{"formula": "Mn4Cu3O10", "sg": "P1", "xc": "ML-DFT-r2SCAN", "predicted bandgap [eV]": 0.03}
{"formula": "SrZnO₂", "sg": "Pnma, #62", "case": "P atom occupying an O lattice site (P_{O}), at the chemical potential limit most favorable to the defect", "xc": "ML-r2SCAN with HSE06 band edges", "remark": "further charges may be stable", "ΔHf (EF = E_VBM + Eg/2) [eV]": 3.77}
{"formula": "crystalline Rh₃Hf/Al₂O₃", "xc": "ML-DFT-r2SCAN", "remark": "a learned potential made the glass; this method failed a lab check", "effective gate work function φm,eff [eV]": 4.54}
{"formula": "HgZn₃Se₄", "sg": "Pmn2₁, #31", "case": "Li atom occupying a Zn lattice site (Li_{Zn})", "xc": "ML-DFT-HSE06", "remark": "further charges may be stable", "(0/-) charge transition level above the VBM [eV]": 0.04}